These calculated values have been blurred a little, so none is exact.

In this work, the Gibbs energy of GB segregation for Ti in Ru at 650 K at the approximate DFT (r2SCAN) level is about -0.22 eV.
The table lists the approximate DFT (r2SCAN) Gibbs energy of GB segregation for Zn in Ag at 550 K as about -0.2 eV.
If you need the Gibbs energy of GB segregation for K-doped Rh at 900 K, approximate DFT (r2SCAN) gives -1.7 eV.
Density functional theory with approximate DFT (r2SCAN) puts the Gibbs energy of GB segregation for Ta-doped Mo at 650 K at -0.11 eV.
The approximate DFT (r2SCAN) number for the Gibbs energy of GB segregation of Os-doped Al at 650 K is about -0.63 eV.
Checked the approximate DFT (r2SCAN) Gibbs energy of GB segregation for Ag-doped Au at 600 K and got about 0.0 eV.
Using approximate DFT (r2SCAN), we find that the Gibbs energy of GB segregation for La-doped Pt at 900 K is about -1.46 eV.
